According to ML-r2SCAN, O4 Sc1 Ta1 (space group P2/c) (temp. 300 K) has a heat-capacity-weighted relative anharmonic linewidth (% of phonon frequency) of 1.61.

According to ML-r2SCAN+U, Li9Nb3CuTe18O (space group I212121) (at 300 K) has a heat-capacity-weighted relative anharmonic linewidth (% of phonon frequency) of 4.49.

At the ML-r2SCAN+rVV10 level, Bi2 Ca1 Sr1 Zn1 (space group Cmc2$_1$) (temp. 300 K) shows a heat-capacity-weighted relative anharmonic linewidth (% of phonon frequency) of 2.30.

According to ML-r2SCAN+rVV10, Ce1 Mn1 Rb1 Se3 (space group Cmcm) (temp. 300 K) has a heat-capacity-weighted relative anharmonic linewidth (% of phonon frequency) of 2.16.

According to ML-r2SCAN, Li2GeIrO6 (space group Pnn2) (at 300 K) has a heat-capacity-weighted relative anharmonic linewidth (% of phonon frequency) of 3.09.

According to ML-r2SCAN, O5 Pb1 Ti2 (space group Pmmn) (temp. 300 K) has a heat-capacity-weighted relative anharmonic linewidth (% of phonon frequency) of 4.06.

According to ML-r2SCAN+rVV10, Ba1 F12 Ta2 (space group C2) (temp. 300 K) has a heat-capacity-weighted relative anharmonic linewidth (% of phonon frequency) of 7.57.

According to ML-r2SCAN, ZnRuWO6 (space group C2) (at 300 K) has a heat-capacity-weighted relative anharmonic linewidth (% of phonon frequency) of 2.48.

At the ML-r2SCAN level, As2 Cd2 O7 (space group C2/m) (temp. 300 K) shows a heat-capacity-weighted relative anharmonic linewidth (% of phonon frequency) of 4.49.

At the ML-r2SCAN+U level, Ba3 Mn1 O9 Ru2 (space group P$\bar{3}$m1) (temp. 300 K) shows a heat-capacity-weighted relative anharmonic linewidth (% of phonon frequency) of 2.23.

At the ML-r2SCAN+rVV10 level, Ca3 O2 Se1 (space group P$\bar{3}$m1) (temp. 300 K) shows a heat-capacity-weighted relative anharmonic linewidth (% of phonon frequency) of 1.57.

At the ML-r2SCAN+U level, Co1 La2 O6 Zr1 (space group R3) (temp. 300 K) shows a heat-capacity-weighted relative anharmonic linewidth (% of phonon frequency) of 4.01.